Surrogate-model predictions

hafnon (HfSiO4), In at a Si site next to La in place of one Hf atom by estimated HSE06 -> neutral complex dissociation energy 0.33 eV
rutile TiO2, P at a Ti site next to a Sc_Ti substitution by surrogate HSE06 -> energy lowering upon pairing, P_Ti(-1) + Sc_Ti(-1) → P_Ti–Sc_Ti(-2) 0.09 eV
β-Si3N4, La on Si's site next to interstitial N by ML-estimated HSE06 -> pair binding energy (La_Si(-1) + N_i(0) → La_Si–N_i(-1)) 0.69 eV
c-Si, Pt_Si-Fe_i complex by ML-estimated HSE06 -> binding energy at E_F = the valence band's top 0.28 eV
rutile SnO2, Ca_Sn-Ni_Sn complex by ML-estimated HSE06 -> binding energy for Ca_Sn(0) + Ni_Sn(0) → Ca_Sn–Ni_Sn(0) 1.15 eV
beta-Ga2O3 in C2/m, single Ga interstitial and Mo on the Ga sublattice side by side by ML-HSE06 -> binding energy evaluated at the host's own trapped hole's level -2.8 eV
wurtzite ZnO in P63mc, Cu_Zn-K_Zn complex by estimated HSE06 -> binding energy with pair and constituents neutral 0.95 eV
cubic GaAs, arsenic vacancy beside a P_As substitution by ML-HSE06 -> binding energy of the -1 complex 0.17 eV
HfO2 in Pca21, K at an interstitial site next to substitutional Se on the O site by ML-HSE06 -> neutral complex dissociation energy 0.37 eV
rock-salt MgO, 1NN complex of a vacancy left by a missing O atom with Be at an interstitial site by ML-estimated HSE06 -> neutral complex dissociation energy 1.1 eV
wurtzite GaN in P63mc, Ti_Ga-Y_Ga pair by ML-predicted HSE06 -> binding energy (attraction positive) for Ti_Ga(+1) + Y_Ga(0) → Ti_Ga–Y_Ga(+1) 0.17 eV
cubic Sc2O3, Zn atom occupying a Sc site beside Sc replacing an O atom by ML-estimated HSE06 -> complex binding energy for total charge -1 1.8 eV
bixbyite In2O3, Re substituting for In as a nearest neighbour of the O vacancy by ML-estimated HSE06 -> binding energy (Fermi level at mid-gap) -1.79 eV
monoclinic ZrO2 in P21/c, B_Zr-Zn_Zr pair by ML-estimated HSE06 -> energy gain upon B_Zr(+1) + Zn_Zr(0) → B_Zr–Zn_Zr(+1) 1.52 eV
α-quartz SiO2, Sb on Si's site next to interstitial Na by estimated HSE06 -> Fermi-level-dependent binding energy at the conduction band's bottom 1.06 eV
h-boron nitride in P63/mmc, vanadium interstitial defect next to a vanadium interstitial defect by estimated HSE06 -> binding energy (positive if they attract) (between neutral defects) 2.46 eV